# Values estimated by a neural network for real and hypothetical materials

[ML-HSE06] BaLiAsSe3 (space group P-3, trigonal), chlorine atom occupying a selenium lattice site (Cl(Se)) (remark: further charges may be stable): transition level above valence band (+1/0) = 1.34 eV
[ML-r²SCAN+rVV10 with HSE06 band edges] CdLi2SiTe2Se2 (space group C2, monoclinic), indium atom occupying a cadmium lattice site (In(Cd)) (remark: further charges may be stable): transition level above valence band (+1/0) = 1.87 eV
[ML-HSE06] In3TaS4 (space group I-43m), Sn on In's site (remark: further charges may be stable): transition level above valence band (+1/0) = 1.73 eV
[ML-r²SCAN+rVV10 with HSE06 band edges] ZnSiSb2 (space group I-42d, tetragonal), silicon self-interstitial (Si(i)) (remark: further charges may be stable): transition level above valence band (+1/0) = 0.39 eV
[ML-HSE06] Pt2Ca5O9 (space group P321, trigonal), fluorine atom occupying an oxygen lattice site (F(O)) (remark: further charges may be stable): transition level above valence band (+1/0) = 1.77 eV
[ML-DD-RSH-CAM] CdGa4As4Se (space group R3m), Si on Ga's site (remark: further charges may be stable): transition level above valence band (+1/0) = 1.32 eV
[ML-HSE06] TaScO4 (space group Pnc2, orthorhombic), chlorine atom occupying an oxygen lattice site (Cl(O)) (remark: further charges may be stable): transition level above valence band (+1/0) = 4.78 eV
[ML-HSE06] AgC3P2H6S (space group P-1, triclinic), hydrogen-site vacancy (V(H)) (remark: further charges may be stable): transition level above valence band (+1/0) = 1.21 eV
[ML-r²SCAN with HSE06 band edges] CaNaN (space group P21/c, monoclinic), nitrogen-site vacancy (V(N)) (remark: further charges may be stable): transition level above valence band (+1/0) = 2.00 eV
[ML-r²SCAN+rVV10 with HSE06 band edges] In11As7P6 (space group Pnnm), As vacancy (remark: further charges may be stable): transition level above valence band (+1/0) = 0.56 eV
[ML-r²SCAN with HSE06 band edges] TiCuLa2S5 (space group Cmc21, orthorhombic), oxygen interstitial (O(i)) (remark: further charges may be stable): transition level above valence band (+1/0) = 0.36 eV
[ML-HSE06] Ti2CdO5 (space group Pnma, orthorhombic), chlorine atom occupying an oxygen lattice site (Cl(O)) (remark: further charges may be stable): transition level above valence band (+1/0) = 3.79 eV
[ML-HSE06] HfS2 (space group R-3m, rhombohedral), hydrogen interstitial (H(i)) (remark: further charges may be stable): transition level above valence band (+1/0) = 1.79 eV
[ML-DD-RSH-CAM] MgGeO3 (space group R-3, rhombohedral), oxygen-site vacancy (V(O)) (remark: further charges may be stable): transition level above valence band (+1/0) = 4.61 eV
[ML-r²SCAN+rVV10 with HSE06 band edges] ordered Mg0.4Cd0.6Se (space group I-4m2, tetragonal), aluminum atom occupying a magnesium lattice site (Al(Mg)) (remark: further charges may be stable): transition level above valence band (+1/0) = 2.22 eV
[ML-r²SCAN with HSE06 band edges] BaO (space group P63/mmc, hexagonal), hydrogen interstitial (H(i)) (remark: further charges may be stable): transition level above valence band (+1/0) = 2.97 eV
[ML-r²SCAN with HSE06 band edges] Zn2SiO4-II, boron atom occupying a silicon lattice site (B(Si)) (remark: further charges may be stable): transition level above valence band (+1/0) = 0.84 eV
[ML-DD-RSH-CAM] Sn3CoF3 (space group Im-3, cubic), cobalt self-interstitial (Co(i)) (remark: further charges may be stable): transition level above valence band (+1/0) = 1.24 eV
[ML-r²SCAN with HSE06 band edges] ZnSnO3 (space group R-3), Ga on Zn's site (remark: further charges may be stable): transition level above valence band (+1/0) = 3.36 eV
[ML-DD-RSH-CAM] CdGeN2 (space group Pna21), Ga on Ge's site (remark: further charges may be stable): transition level above valence band (+1/0) = 0.39 eV
[ML-r²SCAN with HSE06 band edges] Sc2SeS2 (space group C2/m, monoclinic), sulfur antisite on the scandium site (S(Sc)) (remark: further charges may be stable): transition level above valence band (+1/0) = 0.66 eV
[ML-r²SCAN] AlN (space group P63mc, hexagonal), phosphorus atom occupying a nitrogen lattice site (P(N)) (remark: further charges may be stable): transition level above valence band (+1/0) = 0.97 eV
[ML-r²SCAN+rVV10 with HSE06 band edges] In7ScCu8Se8S8 (space group C2, monoclinic), magnesium atom occupying a copper lattice site (Mg(Cu)) (remark: further charges may be stable): transition level above valence band (+1/0) = 1.15 eV
[ML-r²SCAN+rVV10 with HSE06 band edges] Ag2SnTeS2 (space group Imm2), Tb on Ag's site (remark: further charges may be stable; 4f levels left out): transition level above valence band (+1/0) = 0.82 eV
[ML-r²SCAN with HSE06 band edges] ZnKPO4 (space group Pna21, orthorhombic), oxygen-site vacancy (V(O)) (remark: further charges may be stable): transition level above valence band (+1/0) = 2.05 eV
[ML-HSE06] InCd2AgSe4 (space group I-42m, tetragonal), strontium atom occupying a silver lattice site (Sr(Ag)) (remark: further charges may be stable): transition level above valence band (+1/0) = 1.19 eV
[ML-r²SCAN+rVV10 with HSE06 band edges] Sr2P2Se6 (space group P21/c, monoclinic), antimony atom occupying a selenium lattice site (Sb(Se)) (remark: further charges may be stable): transition level above valence band (+1/0) = 1.00 eV
[ML-r²SCAN with HSE06 band edges] FeCuS2 (space group P-4m2, tetragonal), hydrogen interstitial (H(i)) (remark: further charges may be stable): transition level above valence band (+1/0) = 1.05 eV
[ML-r²SCAN with HSE06 band edges] Ga2IrInHf2 (space group Pm, monoclinic), hafnium-site vacancy (V(Hf)) (remark: further charges may be stable): transition level above valence band (+1/0) = 0.18 eV
[ML-r²SCAN+rVV10 with HSE06 band edges] SnCdAg2Se3S (space group Cm, monoclinic), strontium atom occupying a silver lattice site (Sr(Ag)) (remark: further charges may be stable): transition level above valence band (+1/0) = 0.81 eV
[ML-r²SCAN with HSE06 band edges] Cd2SiO4 (space group Imma, orthorhombic), carbon atom occupying an oxygen lattice site (C(O)) (remark: further charges may be stable): transition level above valence band (+1/0) = 2.02 eV
[ML-HSE06] CaTe (space group Fm-3m, cubic), fluorine atom occupying a tellurium lattice site (F(Te)) (remark: further charges may be stable): transition level above valence band (+1/0) = 2.18 eV